Surrogate-model predictions

rhombohedral As(0001)/anti-Ruddlesden-Popper Ca₄P₂O(001)
functional: ML-estimated r²SCAN+rVV10
remark: this method failed a lab check: work of separation
work of separation: 0.53 J/m²

hexagonal PdTe(101̄0)/orthorhombic GeS(100)
functional: ML-estimated r²SCAN+rVV10
remark: this method failed a lab check: work of separation
work of separation: 0.34 J/m²

orthorhombic Pd₃B(001)/columbite MgNb₂O₆(100)
functional: ML-estimated r²SCAN+rVV10
remark: this method failed a lab check: work of separation
work of separation: 1.21 J/m²

orthorhombic CaTi₂O₄(001)/orthorhombic InSbS₃(001)
functional: ML-estimated r²SCAN+rVV10
remark: this method failed a lab check: work of separation
work of separation: 1.23 J/m²

monoclinic TaON(100)/cubic BAs(110)
functional: ML-estimated r²SCAN+rVV10
work of separation: 1.85 J/m²

F-43m CuI(100) on F-43m LuNiSb(110)
functional: ML-estimated r²SCAN+rVV10
work of separation: 1.04 J/m²

SiO₂(001) [P4₁2₁2]/CaFe2O4-type SrY₂O₄(001)
functional: ML-estimated r²SCAN+rVV10
work of separation: 2.34 J/m²

Heusler Co₂FeGa(111)/monoclinic TaSe₃(101̄)
functional: ML-estimated r²SCAN+rVV10
work of separation: 1.63 J/m²